# ML estimates for known or invented materials (not simulated directly)

Na2TaSbO6 (Pnma) was studied in ML-r²SCAN, where its hole mass equals 3.7 m_0.